Estimates for ideal, clean interfaces

Pm-3m ScPt(110) on F-43m GaN(110) by surrogate r2SCAN+rVV10 (remark: this method failed a lab check: work of separation) => work of separation 3.6 J/m²